Surrogate-model predictions

Compound, Method, Remark, Interfacial work of separation [J m⁻²]
Fm-3m Ag(100) on Pbam Ru5Si3(010), ML-r²SCAN+rVV10, -, 2.45
KNdTe2(10-14) (R-3m)/indium(I) iodide (010) (Cmcm), ML-r²SCAN+rVV10, -, 0.48
Cmcm YGe3(001) on P6/mmm BaAg5(10-10), ML-r²SCAN+rVV10, -, 1.56
P6/mmm LaGa2(0001) on Im-3m Li(110), ML-r²SCAN+rVV10, -, 1.93
ruthenium diantimonide (110) (Pnnm)/cesium hexafluorogermanate (110) (Fm-3m), ML-r²SCAN+rVV10, -, 0.36
hafnium monosilicide (210) (Pnma)/yttrium tantalate (001) (P2/c), ML-r²SCAN+rVV10, this method failed a lab check: work of separation, 1.67
Cs2PtC2(10-10) (P-3m1)/calcium titanate (001) (Pnma), ML-r²SCAN+rVV10, -, 0.5
nickel carbide (10-14) (R-3c)/HoHg(111) (Pm-3m), ML-r²SCAN+rVV10, -, 3.44